Output of a DFT surrogate for real and hypothetical materials.

We ran ML-r2SCAN meta-GGA on Ta3AlZn8Rh4 (space group No. 123) and found that its worst-axis ρ0λ is 27.5 ×10⁻¹⁶ Ω m².
When ScHf2Ir4Zn (space group R-3m) is calculated with ML-r2SCAN meta-GGA, the αs (opaque sample) is 47.4 %.